These calculated values have been blurred a little, so none is exact

Calculations on a Ni atom at an interstitial site in diamond cubic Si (Fd-3m) with approximate HSE06 (remark: at or just beyond a band edge in HSE06) yield a depth of the +1/0 level below the CBM of 1.46 eV.

With approximate HSE06, we obtain for the Be_Si substitutional defect immediately neighbouring one Ge atom in place of a host Si atom in 4H-SiC a ε(0/-1) measured down from the conduction band edge of 3.09 eV.

With approximate HSE06, we obtain for a Si_Hf substitution paired with an extra, interstitial O atom in HfO2 (Pca21) (remark: some electrons of Si_Hf–O_i(-4) may be the host's own) a distance of the -2/-4 level below the conduction band of 0.48 eV.

Calculations on Hf on Al's site next to Mg on Al's site in wurtzite AlN with approximate HSE06 yield a CBM-referenced depth of ε(+1/0) of 5.32 eV.